{"formula": "Mg2N2O7", "sg": "No. 2", "case": "at 300 K", "xc": "ML-DFT-r2SCAN", "lattice thermal conductivity κ_pure of isotopically pure material [W/(m K)]": 2.96}
{"formula": "ScAuSe3", "sg": "No. 62", "case": "temperature: 300", "xc": "ML-DFT-r2SCAN", "direction-averaged phonon thermal conductivity of the isotopically pure crystal at 300 K from the Boltzmann transport equation with r2SCAN [W/(m K)]": 3.19}
{"formula": "Hf5O9S", "sg": "No. 29", "case": "temperature: 300", "xc": "ML-DFT-r2SCAN", "direction-averaged phonon thermal conductivity of the isotopically pure crystal at 300 K from the Boltzmann transport equation with r2SCAN [W/(m K)]": 5.2}
{"formula": "KRbAl6Ge2Sb4", "sg": "No. 15", "xc": "ML-DFT-r2SCAN", "direction-averaged phonon thermal conductivity of the isotopically pure crystal at 300 K from the Boltzmann transport equation with r2SCAN [W/(m K)]": 1.24}
{"formula": "GaSbSeS2", "sg": "No. 36", "xc": "ML-DFT-r2SCAN", "direction-averaged phonon thermal conductivity of the isotopically pure crystal at 300 K from the Boltzmann transport equation with r2SCAN [W/(m K)]": 2.48}
{"formula": "LuScAl2Si2O10", "sg": "Pnma", "case": "at 300 K", "xc": "ML-DFT-r2SCAN", "lattice thermal conductivity κ_pure of isotopically pure material [W/(m K)]": 8.5}
{"formula": "CdCu2O3", "sg": "Cc", "xc": "ML-DFT-r2SCAN", "direction-averaged phonon thermal conductivity of the isotopically pure crystal at 300 K from the Boltzmann transport equation with r2SCAN [W/(m K)]": 6.4}
{"formula": "Mg2Hf7Te16", "sg": "No. 148", "xc": "ML-DFT-r2SCAN", "direction-averaged phonon thermal conductivity of the isotopically pure crystal at 300 K from the Boltzmann transport equation with r2SCAN [W/(m K)]": 1.56}
{"formula": "Ca2LaTaO6", "sg": "No. 7", "case": "temperature: 300", "xc": "ML-DFT-r2SCAN", "direction-averaged phonon thermal conductivity of the isotopically pure crystal at 300 K from the Boltzmann transport equation with r2SCAN [W/(m K)]": 1.66}
{"formula": "TeH8C7BrCl7", "sg": "No. 8", "case": "temperature: 300", "xc": "ML-r2SCAN+rVV10", "direction-averaged phonon thermal conductivity of the isotopically pure crystal at 300 K from the Boltzmann transport equation with r2SCAN [W/(m K)]": 0.73}
{"formula": "dicalcium aluminate (Ca2Al2O5)", "sg": "No. 69", "case": "at 300 K", "xc": "ML-DFT-r2SCAN", "lattice thermal conductivity κ_pure of isotopically pure material [W/(m K)]": 5.8}
{"formula": "BaLa2GeO6(O2)", "sg": "No. 10", "case": "at 300 K", "xc": "ML-DFT-r2SCAN", "lattice thermal conductivity κ_pure of isotopically pure material [W/(m K)]": 2.38}
{"formula": "BaAcAgS2Se", "sg": "P3", "case": "at 300 K", "xc": "ML-r2SCAN+rVV10", "lattice thermal conductivity κ_pure of isotopically pure material [W/(m K)]": 1.41}
{"formula": "Li4OI2", "sg": "No. 139", "case": "at 300 K", "xc": "ML-DFT-r2SCAN", "lattice thermal conductivity κ_pure of isotopically pure material [W/(m K)]": 2.24}
{"formula": "Ca2ZrTiSi2O10", "sg": "No. 2", "xc": "ML-DFT-r2SCAN", "direction-averaged phonon thermal conductivity of the isotopically pure crystal at 300 K from the Boltzmann transport equation with r2SCAN [W/(m K)]": 3.3}
{"formula": "Cs8ZnIn10", "sg": "No. 126", "case": "temperature: 300", "xc": "ML-DFT-r2SCAN", "direction-averaged phonon thermal conductivity of the isotopically pure crystal at 300 K from the Boltzmann transport equation with r2SCAN [W/(m K)]": 0.245}
{"formula": "Mg2CdTa2O8", "sg": "No. 160", "xc": "ML-DFT-r2SCAN", "direction-averaged phonon thermal conductivity of the isotopically pure crystal at 300 K from the Boltzmann transport equation with r2SCAN [W/(m K)]": 4.3}
{"formula": "SrAl2O(BO3)2", "sg": "No. 160", "case": "at 300 K", "xc": "ML-DFT-r2SCAN", "lattice thermal conductivity κ_pure of isotopically pure material [W/(m K)]": 2.21}
{"formula": "Li2NiOF2", "sg": "No. 129", "case": "at 300 K", "xc": "ML-DFT-r2SCAN", "lattice thermal conductivity κ_pure of isotopically pure material [W/(m K)]": 8.9}
{"formula": "CuNiP2O6F2", "sg": "No. 15", "case": "at 300 K", "xc": "ML-r2SCAN+rVV10", "lattice thermal conductivity κ_pure of isotopically pure material [W/(m K)]": 4.0}
{"formula": "Ca12P2H3N5", "sg": "No. 166", "case": "at 300 K", "xc": "ML-DFT-r2SCAN", "lattice thermal conductivity κ_pure of isotopically pure material [W/(m K)]": 2.78}
{"formula": "Mg2Zn3SeS4", "sg": "No. 119", "xc": "ML-DFT-r2SCAN", "direction-averaged phonon thermal conductivity of the isotopically pure crystal at 300 K from the Boltzmann transport equation with r2SCAN [W/(m K)]": 13.8}
{"formula": "Li2ZnSiSe3S", "sg": "No. 1", "case": "temperature: 300", "xc": "ML-DFT-r2SCAN", "direction-averaged phonon thermal conductivity of the isotopically pure crystal at 300 K from the Boltzmann transport equation with r2SCAN [W/(m K)]": 6.4}
{"formula": "Cs2Ag2TiS4", "sg": "P42/mcm", "case": "at 300 K", "xc": "ML-r2SCAN+rVV10", "lattice thermal conductivity κ_pure of isotopically pure material [W/(m K)]": 1.03}
{"formula": "MoSbO5", "sg": "No. 1", "case": "at 300 K", "xc": "ML-r2SCAN+rVV10", "lattice thermal conductivity κ_pure of isotopically pure material [W/(m K)]": 6.9}
{"formula": "La2LuB3N6", "sg": "No. 96", "case": "temperature: 300", "xc": "ML-r2SCAN+rVV10", "direction-averaged phonon thermal conductivity of the isotopically pure crystal at 300 K from the Boltzmann transport equation with r2SCAN [W/(m K)]": 3.5}
{"formula": "GaGeAsS", "sg": "No. 187", "case": "at 300 K", "xc": "ML-r2SCAN+rVV10", "lattice thermal conductivity κ_pure of isotopically pure material [W/(m K)]": 26.7}
{"formula": "ZnGa2Se3S", "sg": "No. 1", "case": "at 300 K", "xc": "ML-DFT-r2SCAN", "lattice thermal conductivity κ_pure of isotopically pure material [W/(m K)]": 9.9}
{"formula": "WMoSe2S2", "sg": "No. 164", "case": "at 300 K", "xc": "ML-r2SCAN+rVV10", "lattice thermal conductivity κ_pure of isotopically pure material [W/(m K)]": 72}
{"formula": "Cd2BeO3", "sg": "Cmc21", "case": "at 300 K", "xc": "ML-r2SCAN+rVV10", "lattice thermal conductivity κ_pure of isotopically pure material [W/(m K)]": 5.7}
{"formula": "HoNbO3", "sg": "Pma2", "case": "temperature: 300", "xc": "ML-DFT-r2SCAN", "direction-averaged phonon thermal conductivity of the isotopically pure crystal at 300 K from the Boltzmann transport equation with r2SCAN [W/(m K)]": 14.0}
{"formula": "LuAlO3", "sg": "P63cm", "xc": "ML-DFT-r2SCAN", "direction-averaged phonon thermal conductivity of the isotopically pure crystal at 300 K from the Boltzmann transport equation with r2SCAN [W/(m K)]": 15.3}